- dilanthanum trisulfide (Fddd, no. 70), S diffusion via vacancies, ion charge: -2, path: the easiest: ML-HSE06 on a learned potential's paths diffusion energy barrier 1.23 eV
- TiFe<sub>4</sub>Pd (F-43m, no. 216), Ti diffusion via vacancies, path: the easiest: ML-r²SCAN on a learned potential's paths diffusion energy barrier 1.65 eV
- Sc<sub>6</sub>WO<sub>12</sub> (R-3, no. 148), Sc diffusion via vacancies, ion charge: 3, path: the easiest: ML-r²SCAN on a learned potential's paths diffusion energy barrier 2.33 eV
- burnt lime (Fm-3m, no. 225), diffusion of interstitial Ca, ion charge: 2, path: the easiest: ML-r²SCAN on a learned potential's paths diffusion energy barrier 0.78 eV
- BiCu2SbS4 (Cm), S migration by the interstitial mechanism, path: the easiest: ML-HSE06 on a learned potential's paths diffusion energy barrier 0.62 eV
- SrIn2O4 (Cmcm), O migration by the interstitial mechanism, charge: -2, path: the easiest: ML-r²SCAN on a learned potential's paths diffusion energy barrier 0.74 eV
- V<sub>3</sub>Se<sub>4</sub> (R-3, no. 148), Se diffusion via vacancies, path: the easiest: ML-r²SCAN on a learned potential's paths diffusion energy barrier 1.40 eV
- MgGe<sub>4</sub>O<sub>9</sub> (P321, no. 150), Mg diffusion via vacancies, ion charge: 2, path: the easiest: ML-HSE06 on a learned potential's paths diffusion energy barrier 1.72 eV
- Ge<sub>5</sub>As<sub>2</sub>P<sub>8</sub> (P-3m1, no. 164), P diffusion via vacancies, path: the easiest: ML-r²SCAN+rVV10 on a learned potential's paths diffusion energy barrier 0.93 eV
- MoRu<sub>7</sub> (P-6m2, no. 187), Ru diffusion via vacancies, path: the easiest: ML-r²SCAN on a learned potential's paths diffusion energy barrier 2.14 eV
- MnSeO4 (P2/c), O migration by the vacancy mechanism, charge: -2, path: the easiest: ML-r²SCAN on a learned potential's paths diffusion energy barrier 0.84 eV
- beryllium molybdate (C2/m, no. 12), O diffusion via vacancies, ion charge: -2, path: the easiest: ML-HSE06 on a learned potential's paths diffusion energy barrier 0.72 eV
- C16H16O5 (P21), C migration by the vacancy mechanism, charge: 2, path: the easiest: ML-r²SCAN on a learned potential's paths diffusion energy barrier 0.93 eV
- ZnBiS<sub>4</sub> (Pmm2, no. 25), diffusion of interstitial Zn, ion charge: 2, path: the easiest: ML-r²SCAN on a learned potential's paths diffusion energy barrier 0.51 eV
- gadolinium disilicate (C2/m, no. 12), Gd diffusion via vacancies, ion charge: 3, path: the easiest: ML-HSE06 on a learned potential's paths diffusion energy barrier 1.71 eV
- NaZnBi<sub>6</sub> (P6/mmm, no. 191), diffusion of interstitial Zn, path: the easiest: ML-r²SCAN+rVV10 on a learned potential's paths diffusion energy barrier 0.24 eV
- In<sub>3</sub>PS<sub>4</sub> (I-43m, no. 217), In diffusion via vacancies, ion charge: 1, path: the easiest: ML-HSE06 on a learned potential's paths diffusion energy barrier 0.50 eV
- ScHoO<sub>3</sub> (Pnma, no. 62), O diffusion via vacancies, ion charge: -2, path: the easiest: ML-r²SCAN on a learned potential's paths diffusion energy barrier 0.52 eV
- Y5CN4 (R-3m), N migration by the interstitial mechanism, path: the easiest: ML-r²SCAN on a learned potential's paths diffusion energy barrier 1.25 eV
- ZnRuO<sub>4</sub> (P2/c, no. 13), diffusion of interstitial Zn, ion charge: 2, path: the easiest: ML-HSE06 on a learned potential's paths diffusion energy barrier 0.49 eV
- lanthanum pyrosilicate (P2<sub>1</sub>/c, no. 14), diffusion of interstitial La, ion charge: 3, path: the easiest: ML-r²SCAN on a learned potential's paths diffusion energy barrier 1.96 eV
- Ba<sub>2</sub>Cl<sub>3</sub>F<sub>13</sub> (R-3, no. 148), F diffusion via vacancies, ion charge: -1, path: the easiest: ML-r²SCAN on a learned potential's paths diffusion energy barrier 0.39 eV
- Cs<sub>2</sub>Hf(O<sub>2</sub>)F<sub>4</sub> (C2, no. 5), F diffusion via vacancies, ion charge: -1, path: the easiest: ML-HSE06 on a learned potential's paths diffusion energy barrier 0.20 eV
- Al<sub>2</sub>VS<sub>4</sub> (C2/m, no. 12), diffusion of interstitial vanadium, ion charge: 2, path: the easiest: ML-r²SCAN+rVV10 on a learned potential's paths diffusion energy barrier 1.15 eV